{"compound": "Ca2PbI6", "space_group": "R-3m", "method": "ML-r2SCAN+rVV10", "estimated energy gap [eV]": 3.20}
{"compound": "VTaK2O4", "space_group": "P-1", "method": "ML-r2SCAN+rVV10", "estimated energy gap [eV]": 0.39}
{"compound": "Sn2Hg3Sr3", "space_group": "Cmcm", "method": "ML-r2SCAN meta-GGA", "estimated energy gap [eV]": 0.00}
{"compound": "In2TiO3", "space_group": "P21/c", "method": "ML-r2SCAN meta-GGA", "estimated energy gap [eV]": 0.07}
{"compound": "Pb3V9Ta2SeS4", "space_group": "P4/nmm", "method": "ML-r2SCAN meta-GGA", "estimated energy gap [eV]": 0.00}
{"compound": "OsCoScS5", "space_group": "P63mc", "method": "ML-r2SCAN+rVV10", "estimated energy gap [eV]": 0.00}
{"compound": "AlTcZrHf", "space_group": "P4mm", "method": "ML-r2SCAN meta-GGA", "estimated energy gap [eV]": 0.00}
{"compound": "In2Cu9Y", "space_group": "R-3m", "method": "ML-r2SCAN meta-GGA", "estimated energy gap [eV]": 0.00}